| Crystal | Symmetry | Theory | Hole mass [m_e] |
|---|---|---|---|
| lithium scandium aluminum selenide (Li2ScAlSe4) | Pmn2_1, orthorhombic | ML-r2SCAN+rVV10 | 1.52 |
| KMnF4·H2O | C2/c, monoclinic | ML-r2SCAN+U | 15.0 |
| Cs5HfPCl13 | C2/c | ML-r2SCAN+rVV10 | 13.3 |
| strontium copper magnesium oxide (Sr7Cu8MgO16) | C2/m, monoclinic | ML-r2SCAN+U | 0.84 |